# Predictions of a model fitted to DFT for known or invented materials

Calculations on triclinic C₁₆H₁₁Ge₂OP (P1̄) with ML-r2SCAN+rVV10 yield a density of 1.8 g/cm^3.